amorphous Si62Al31P7 oxide
functional: ML-r2SCAN+rVV10
remark: a learned potential made the glass
mass density ρ$_m$: 2.37 g/cc

a-Al$_{0.61}$Si$_{0.39}$O$_{0.55}$N$_{0.76}$
functional: ML-DFT-r2SCAN
remark: a learned potential made the glass
static dielectric constant: 9.0

Pm-3m LuPd(100) on P42/mnm MgSb2O6(001)
functional: ML-r2SCAN+rVV10 with HSE06 band edges
remark: this method failed a lab check
barrier height Φ$_{Bn}$: -0.04 eV

La$_4$Al$_2$Si$_2$NiRu [#119]
functional: ML-DFT-r2SCAN
intrinsic resistivity at 300 K: 133 μΩ-cm

SiSe [#36], (010) surface plane
functional: ML-r2SCAN+rVV10
ionization potential: 4.97 eV

a-Si$_{0.69}$Mg$_{0.31}$O$_{1.27}$N$_{0.28}$
functional: an ML model of a learned potential
ρ$_{mass}$: 2.60 g/cc

orthorhombic Sr2ScGaSe5 [No. 36]
functional: ML-r2SCAN+rVV10
electron band mass: 0.38 m_e

YZr$_3$Tl$_2$CrO$_8$ [#25]
functional: ML-DFT-r2SCAN
enthalpy of formation: -2.84 eV/atom

Li2FP [P63/mmc]
functional: ML-DFT-r2SCAN
bulk elastic modulus: 58 GPa

Pt$_3$Ga in contact with AlN(0001)
functional: ML-DFT-r2SCAN
γ$_{int}$: 1.54 J/m^2

PtN$_2$O$_6$ [#53], O-site vacancy
functional: ML-DD-RSH-CAM
remark: further charges may be stable
acceptor ionization energy (-1/0): 4.11 eV

In$_x$Al$_{1-x}$N (x = 0.25)/AlN heterojunction on a (0001) In$_{0.25}$Ga$_{0.75}$N substrate
functional: ML-HSE06+SOC
remark: this method failed a lab check
conduction band offset E$_c$(AlN) − E$_c$(In$_{0.25}$Al$_{0.75}$N): 1.11 eV

ZrO$_2$ [#61], substitutional W impurity at the Zr site
functional: ML-DFT-HSE06
remark: further charges may be stable
acceptor ionization energy (-1/0): 4.72 eV

K$_2$CuPt$_2$O$_6$ [#2]
functional: ML-r2SCAN+U
enthalpy of formation: -1.09 eV/atom

Sn$_3$SbTe$_6$ [#11]
functional: ML-DFT-r2SCAN
unscreened plasma frequency: 1.69 eV

Ba$_2$GaAlSe$_5$ [#36], Ga antisite on the Al site
functional: ML-r2SCAN+rVV10 with HSE06 band edges
remark: further charges may be stable
acceptor ionization energy (-1/0): 1.97 eV